Compound, Functional, Specific interface energy γi [J/m^2]
LaSi on AlGaN2(0001), ML-r²SCAN, 0.6
Cr3Ge on CdS(0001), ML-r²SCAN, 1.2
VPt2 on an InGaAs2 (110) substrate, ML-r²SCAN, 0.8
Ru on a ZnTe (110) substrate, ML-r²SCAN, 1.7
TiAl3 on a CdS (10-10) substrate, ML-r²SCAN, 0.6
"CuTe on a Si (110) substrate, with Be segregation", ML-r²SCAN, 0.6
Hf5Sn3 on an AlGaAs2 (110) substrate, ML-r²SCAN, 0.3
TiAl2 on InGaAs2(110), ML-r²SCAN, 0.9
RhTe2 on GaN(000-1), ML-r²SCAN, 1.6
TiGa3 on a Ge (111) substrate, ML-r²SCAN, 1.0
ErPt2 on an InAlAs2 (001) substrate, ML-r²SCAN, 0.5
YB2 on a GaN (10-10) substrate, ML-r²SCAN, 1.0
"BaGe on Si(110), with segregated H", ML-r²SCAN, 0.4
NiSi2 on a c-BN (110) substrate, ML-r²SCAN, 3.5
Ni2B on an AlSb (110) substrate, ML-r²SCAN, 0.8
PdCu3 on an AlAs (110) substrate, ML-r²SCAN, 0.7
AuCu3 on AlGaN2(000-1), ML-r²SCAN, 1.9
Pt3Pb on an AlP (001) substrate, ML-r²SCAN, -0.6
ZrIr3 on a ZnTe (001) substrate, ML-r²SCAN, 0.9
Gd5Si3 on an InP (110) substrate, ML-r²SCAN, -1.2
"MoN on a Si (111) substrate, with O segregation", ML-r²SCAN, -3.9
TiAl2 on β-Ga2O3(100), ML-r²SCAN, -2.2
ScRe2 on a BeTe (001) substrate, ML-r²SCAN, 0.6
CoPt on a Si (110) substrate, ML-r²SCAN, -1.5